According to ML-r2SCAN+rVV10 with HSE06 band edges, a Te vacancy in Ce2TeS2 (space group R3m) (in the growth limit that most favours this defect) (remark: further charges may be stable) has a formation energy with Fermi level in mid gap of 0.86 eV. At the ML-r2SCAN+rVV10 level, the interface between Pb(001) and LaOBr(001) (remark: this method failed a lab check) shows a work of separation of 0.22 J/m². According to ML-r2SCAN meta-GGA, Nb3Al2 (110) (space group P4/mbm) has a work function of 4.25 eV. According to ML-r2SCAN meta-GGA, amorphous Ni58Mo23N19 (remark: a learned potential made the glass; the modulus is about 15% above a fully relaxed glass's) has a Young's modulus of 145 GPa. According to ML-r2SCAN meta-GGA, an isolated Zn solute atom in Mo (space group Im-3m) has a heat of solution from its element of 0.47 eV. At the ML model of a learned potential level, non-crystalline Te35.1Mg1.1O49.2N14.7 shows a density of 4.71 g/cm³. According to ML-r2SCAN meta-GGA, Mo5Si3 on ZnO(000-1) has an interface energy of 0.66 J/m². According to ML-r2SCAN meta-GGA, a neutral Pd vacancy in CaHfPd2 (space group P4/mmm) (in the palladium-rich limit) has a formation energy of 2.06 eV.